| crystal | symmetry | case | theory | result |
|---|---|---|---|---|
| Ba3V2S8 | R-3m | - | ML-r2SCAN with spin–orbit coupling | valence spin splitting coefficient α 0.0000 eV Å |
| AuCrGeBa5 | Pm | - | ML-r2SCAN+rVV10 | largest atomic moment 3.49 μB |
| Mg3Ga3B8Os2Au4 | P21/m | - | ML-DFT (r2SCAN) | cohesive energy with spin-orbit coupling 4.86 eV/atom |
| LaEuP2Ni2 | P-3m1 | - | ML-DFT (r2SCAN) | width of hyperbolic range 0.000 eV |
| ScCuIr | I4/m | - | ML-DFT (r2SCAN) | rms Fermi velocity 4.57 ×10⁵ m/s |
| K2HfO(O2)F4 | Cmc21 | - | ML-r2SCAN+rVV10 | predicted least direct gap 3.40 eV |
| La2SnO5 | P63/mmc | - | ML-r2SCAN shifted to the HSE06 gap | birefringence at long wavelengths 0.0204 |
| Ba3SnTe | Pnma | - | ML-DD-r2SCANH with spin-orbit coupling | excess of the least direct gap over the band gap by DD-r2SCANH 0.022 eV |
| HfCu2P15 | C2221 | at T = 300 K | ML-DFT (r2SCAN) | lattice thermal conductivity in 100 nm grains 1.38 W/(m K) |
| La2Sc3Sb5Te20 | P2/m | - | ML-r2SCAN+rVV10 | vibrational free energy (1000 K) -530 meV/atom |
| Nb2Zn3Bi4O6F22 | Imma | - | ML-DFT (r2SCAN) | hole mass (along c) 8.9 m_e |
| CaTiF5 | C2/c | - | ML-r2SCAN+U shifted to the HSE06 gap | Abbe number 69 |